Estimates only: a machine-learned model predicted what each named method would give, and no value below is a calculation or measurement. Some random noise has been added.

The surrogate DFT-r2SCAN number for the interfacial segregation energy of B at a site normally held by Ge located at the Ge(001)/Y3Si5 (AlB2 type with ordered vacancies) boundary (remark: an idealized interface) is -0.8 eV.
The predicted segregation energy (dopant energy at the best interface site minus that inside the semiconductor) for substitutional B on the Si site at the junction of YAs (rock salt) and Si(001) (remark: an idealized interface), using surrogate DFT-r2SCAN, is -0.9 eV.
In surrogate DFT-r2SCAN, the segregation energy (dopant energy at the best interface site minus that inside the semiconductor) associated with Zn occupying one Si site at the junction of V2B3 and Si(001) (remark: an idealized interface) is -2.42 eV.
Evaluating the segregation energy (final minus initial energy as the dopant leaves the semiconductor interior for the best interface site) for an interface between Ga (α-gallium) and Si(111) containing a substitutional C atom (remark: an idealized interface) with surrogate DFT-r2SCAN gives about -0.3 eV.
For the Ta_i defect located at the Si(001)/NbB boundary (remark: an idealized interface), the interfacial dopant segregation energy at the surrogate DFT-r2SCAN level of theory is -3.4 eV.
The segregation energy (final minus initial energy as the dopant leaves the semiconductor interior for the best interface site) for the Au_i defect where Cu3Se2 meets Si(001) (remark: an idealized interface), according to surrogate DFT-r2SCAN, is -1.91 eV.
For substitutional Al at the junction of Yb and Ge(110) (remark: an idealized interface), the surrogate DFT-r2SCAN minimum segregation energy (interface minus semiconductor interior, at the most favourable site) is -0.8 eV.
Surrogate DFT-r2SCAN puts the segregation energy per dopant atom for interstitial vanadium at the plane of contact between HfSi2 and Ge(001) (remark: an idealized interface) at -3.0 eV.
We consider a single In atom replacing Ge where CuSe2 meets Ge(111) (remark: an idealized interface), for which the surrogate DFT-r2SCAN segregation energy (energy change on moving the dopant from inside the semiconductor to its most stable interface site) is about -0.9 eV.
Result for one vanadium atom in an interstitial position in the interfacial region of CaO/Si(001) (remark: an idealized interface; a learned potential made the glass), surrogate DFT-r2SCAN level, segregation energy (best interface site versus semiconductor bulk, negative values favour pile-up): about -1.8 eV.
Our surrogate DFT-r2SCAN estimate of the dopant segregation energy (best interface site relative to the semiconductor interior, negative if the interface is preferred) for the Re/Si(111) heterointerface hosting one Zn atom in place of a host Si atom (remark: an idealized interface) is -1.7 eV.
At the surrogate DFT-r2SCAN level, the segregation energy (minimum dopant energy over interface sites minus its energy within the semiconductor) for H at an interstitial site at the Si(111) face beneath a layer of Zr (remark: an idealized interface) is about -2.5 eV.
Based on surrogate DFT-r2SCAN, the energy of segregation (dopant at the optimal interface site minus dopant in the semiconductor) for a single Cl interstitial where Hf5Ge3 meets Ge(111) (remark: an idealized interface) is estimated at about -3.90 eV.
